Values estimated by a neural network for known or invented materials

We ran ML-r²SCAN on the Al–Au antisite pair in BaAuAl (space group P63/m, hexagonal) (charge: 0) and found that its site-exchange energy for two neighboring atoms is 0.93 eV.

We ran an ML model of the study of a defect (r2SCAN, against HSE06's band edges, with one trapped carrier's self-interaction removed) on the F_S defect in wurtz-stannite AgCd2GaS4 (remark: further charges may be stable) and found that its energy of formation of the defect with the Fermi energy at the gap centre, in the growth limit that favours it is 0.90 eV.

When the indium phosphide–In0.5Al0.0625Ga0.4375As heterointerface, (001) orientation, at the in-plane lattice constant of AlAs0.875Sb0.125 is calculated with ML-HSE06+SOC (remark: this method failed a lab check), the ΔEc (second layer relative to the first layer) is -0.17 eV.

We ran ML-r²SCAN on MgScTa2Zn4Os (space group Cmm2, orthorhombic) and found that its resistivity ρ at 300 K is 46.5 micro-ohm cm.

When amorphous silicon strontium lanthanum oxide (Si0.51Sr0.43La0.06O1.54) is calculated with an ML model of a learned potential, the dens. is 3.65 g/cc.

When Ca5Y2AlSi5N13 (space group Pbcn) is calculated with ML-r²SCAN, the static relative permittivity is 17.3.

We ran ML-r2SCAN with hybrid band edges on a-Ti0.7Ta0.3O2.15/Ga2AsSb (remark: a learned potential made the glass; this method failed a lab check) and found that its conduction-edge offset (insulator relative to the semiconductor) is 1.18 eV.

When Hg2Zn2SF6 (space group Fd-3m, cubic) is calculated with ML-r2SCAN+U, the electron effective mass is 0.35 m_0.

When HfCoC2 (space group Cmcm, orthorhombic) is calculated with ML-r²SCAN, the resistivity ρ at 300 K is 33.9 micro-ohm cm.

When PbNiMo2O6 (space group C2/c, monoclinic) is calculated with ML-r2SCAN+U, the elastic shear modulus is 41.8 GPa.

When the Mn_O defect in dmitryivanovite (CaAl2O4) is calculated with ML-r2SCAN with HSE06 band edges (remark: further charges may be stable), the (0/-) defect level above the top of the valence band is 5.19 eV.

When Cd2B2O5 (space group P-1) is calculated with ML-r²SCAN, the K0 is 107 GPa.

When the Si_Al defect in ScAlO3 (space group Pnma, orthorhombic) is calculated with ML-DD-RSH-CAM (remark: further charges may be stable), the (+/0) defect level above the top of the valence band is 7.09 eV.

We ran ML-HSE on Co8SiO14 (space group Pmc21, orthorhombic) and found that its optical dielectric constant is 5.54.

We ran ML-HSE on TlPb2InBr6 (space group R3, rhombohedral) and found that its optical dielectric constant is 4.60.

When Hf4Os3Mg (space group Im-3m, cubic) is calculated with ML-r²SCAN, the elastic shear modulus is 100 GPa.